Neural-network predictions for known or invented materials (not simulated directly)

[ML-r2SCAN] Li6Zr2O7 (P-62m): energy separation between the two highest valence bands = 0.00 eV
[ML-r2SCAN] GaHSe (P4_2/mmc): energy separation between the two highest valence bands = 0.13 eV
[ML-r2SCAN+rVV10] C4H4Mo2N2O6 (Pbca): energy separation between the two highest valence bands = 0.00 eV
[ML-r2SCAN+rVV10] KNbH2Cl8 (P-1): energy separation between the two highest valence bands = 0.01 eV
[ML-r2SCAN+rVV10] C3H8NaO6P (P2_1/c): energy separation between the two highest valence bands = 0.00 eV
[ML-r2SCAN+rVV10] O17H17In3 (P-1): energy separation between the two highest valence bands = 0.01 eV
[ML-r2SCAN] Cs2Ca(SO4)2 (C2/c): energy separation between the two highest valence bands = 0.00 eV
[ML-r2SCAN] NaLi2LaSb2 (P-1): energy separation between the two highest valence bands = 0.12 eV